Task: estimate the ML-HSE result for Cs₃NaU₃S₈ in R3̄m.
Answer: estimated band gap Eg 2.26 eV

Task: estimate the ML-HSE06 with spin–orbit coupling result for the MgS₀.₄₃₇₅Se₀.₄₃₇₅Te₀.₁₂₅–AlAs heterointerface (substrate: InP(001)) (remark: this method failed a lab check).
Answer: valence band offset of the first layer with respect to the second layer -1.21 eV

Task: estimate the ML-r2SCAN with HSE06's shift result for non-crystalline Al₃₀.₃Ge₈.₁O₆₁.₆ (remark: a learned potential made the glass; this method failed a lab check).
Answer: estimated Tauc optical gap 4.80 eV

Q: What does ML-r²SCAN give for a ReSi₃ gate electrode on a-HfO₂ (remark: a learned potential made the glass)?
A: The work of adhesion Wad for rigid separation is 1.85 J/m^2.

Task: estimate the ML-r2SCAN+rVV10 result for the Ag(001)/VC(110) (rock salt type) interface (remark: this method failed a lab check).
Answer: interfacial cleavage energy 2.39 J/m^2

Q: What does ML-r²SCAN give for a (301)-oriented surface of Ba₃InO₄ in I4/mcm?
A: The work function is 2.19 eV.

Task: estimate the ML-r2SCAN+rVV10 result for a (0001)-oriented surface of CrSF in P3̄m1.
Answer: ionization potential 6.63 eV

Q: What does ML-r²SCAN give for Hf₂TiN₃ in Immm?
A: The bulk modulus K is 277 GPa.

Q: What does ML-r2SCAN on a learned potential's paths give for In migration by the vacancy mechanism in WIn5 in P6322 (path: the easiest)?
A: The activation energy for migration is 0.53 eV.

Q: What does ML-r²SCAN give for LaRh₃ on GaSb(001)?
A: The interface energy E_int is -0.47 J/m^2.

Q: What does ML-r2SCAN+rVV10 give for the dilute limit of Si doping in Bi in R3̄m?
A: The dissolution energy from the elemental solute is 1.23 eV.

Q: What does ML-r2SCAN+rVV10 give for RbHoO₂(101̄4) on top of CaS(100) (remark: this method failed a lab check)?
A: The work of separation (WoS) is 0.62 J/m^2.

Task: estimate the ML-r2SCAN+rVV10 result for Pb₆Se₅S in C2/m.
Answer: G 30.2 GPa

Task: estimate the ML-r²SCAN result for K₄V₆As₃AuO₂₆ in P2₁.
Answer: electronic contribution to the dielectric constant from r2SCAN 3.36

Task: estimate the ML-r²SCAN result for an amorphous SiO₂/HfO₂ stack with an oxide layer whose cations are 75% lithium and 25% gadolinium (remark: a learned potential made the glass; this method failed a lab check; the HfO2 is largely crystalline).
Answer: shift in threshold voltage -0.772 V

Q: What does ML-r2SCAN+rVV10 give for the CoAl(110)/TaN-terminated TaN(101̄1) (tungsten carbide structure) interface (remark: this method failed a lab check)?
A: The interfacial cleavage energy is 3.31 J/m^2.

Task: estimate the ML-r²SCAN result for the Vac_O⁰ defect in Gd₄O₅ in C2 (O-rich conditions).
Answer: E_form 6.74 eV

Q: What does ML-r²SCAN give for Rb8C2I3Br3 in R-3m?
A: The electron effective mass m* is 0.58 m₀.

Task: estimate the ML-r2SCAN+U and HSE06 result for CuBO₂ in I4̄m2.
Answer: static dielectric constant κ 7.5

Task: estimate the ML-r2SCAN+rVV10 result for K₂As₃ in Fddd.
Answer: mh* 1.09 m₀

Task: estimate the ML-HSE06+D3 result for Tl2H2BrO2F3 in P-3m1.
Answer: estimated band gap Eg 2.51 eV

Task: estimate the ML-HSE result for Li₂MgReV₂(BO₃)₄ in P2.
Answer: estimated band gap Eg 2.58 eV

Q: What does ML-HSE06 with spin–orbit coupling give for In0.625Ga0.375As/In0.125Al0.875As0.8125Sb0.1875 on InAs(001) (remark: this method failed a lab check)?
A: The valence band offset of the first layer with respect to the second layer is 0.16 eV.

Q: What does ML-r2SCAN+U+rVV10 give for TlBiCoCl₆ in C222₁?
A: The mh* is 2.55 m₀.